Q: What does ML-DFT (r2SCAN) give for Ga4Fe6Si3Ru9Se2 (R-3m, no. 166)?
A: The product of bulk resistivity and mean free path (ρ_0λ) along the optimal axis is 22.0 ×10⁻¹⁶ Ω m².